# Surrogate-model predictions for known or invented materials (not calculations)

Calculations on orthorhombic cesium potassium gadolinium oxide (Cs2KGd3O6) (Fmmm) with ML-r2SCAN+U shifted to the HSE06 gap yield a refractive index at 589 nm of 1.93.
With ML-r2SCAN+U shifted to the HSE06 gap, we obtain for Na4LiF5 (P3m1) a refractive index at 589 nm of 1.35.
With ML-r2SCAN shifted to the HSE06 gap+SOC, we obtain for rhombohedral potassium bismuth tin sulfide (K3Bi3SnS8) (R-3m) a refractive index at 589 nm of 3.10.
With ML-r2SCAN shifted to the HSE06 gap, we obtain for tetragonal lanthanum iron oxide (La2FeO4) (P4/ncc) a refractive index at 589 nm of 2.17.
Calculations on orthorhombic BaGe2Mg2O7 (Cmcm) with ML-r2SCAN shifted to the HSE06 gap yield a refractive index at 589 nm of 1.71.
Calculations on trigonal rubidium zinc lanthanum chloride (RbZnLaCl6) (P-31m) with ML-r2SCAN+rVV10 shifted to the HSE06 gap yield a refractive index at 589 nm of 1.69.
With ML-r2SCAN+U shifted to the HSE06 gap, we obtain for monoclinic Al2Cd2FeHO13Si3 (P2_1/m) a refractive index at 589 nm of 1.76.
With ML-r2SCAN+rVV10 shifted to the HSE06 gap, we obtain for trigonal IRhTe (P3m1) a refractive index at 589 nm of 4.60.
With ML-r2SCAN shifted to the HSE06 gap, we obtain for triclinic ordered Al0.125Ga0.875ZnBr5 (P-1) a refractive index at 589 nm of 1.92.
Calculations on triclinic C9H9VO2 (P-1) with ML-r2SCAN+rVV10 shifted to the HSE06 gap yield a refractive index at 589 nm of 1.97.
With ML-r2SCAN shifted to the HSE06 gap, we obtain for orthorhombic AuCl18Ga2K3Rb6 (Fmmm) a refractive index at 589 nm of 1.76.
Calculations on monoclinic silver scandium sulfide (AgSc5S8) (C2/m) with ML-r2SCAN+rVV10 shifted to the HSE06 gap yield a refractive index at 589 nm of 2.92.